Estimates, from a fitted model

# ML-estimated relative permittivity; ML-estimated high-frequency dielectric constant; ML-estimated forbidden gap [electronvolts]; ML-estimated Debye temperature [K]
BaAgP3S9 9 5.2 2.86 221
Ba3La0.95Eu0.05Nb3O12 49 4.48 4.08 382
Na2Cu3Te4H8O16 8 3.36 2.88 314
Mg0.95Zn0.05V2O6 12 4.46 2.37 443
Ca5Ta2Nb2S15 32 8.3 1.36 310
CaLaF5 11 2.37 9.19 383
Ca3Ho2Nb2O11 24 4.17 3.95 485
Ba4ErB3O10 12 3.14 5.43 336
La2MnCuO6 23 6.7 0.99 390
La(HS)3 11 4.72 3.54 271
Zn0.94Cu0.06ZrO3 20 4.07 3.65 502
PrMgPO 19 6.7 2.17 411
Sr2Ge2CuO7 9 3.02 2.98 382
Mg0.8Sr0.2HfO3 21 3.80 6.16 526
GaClO 6.7 3.12 5.08 280
AuIO5 7.3 4.56 2.18 219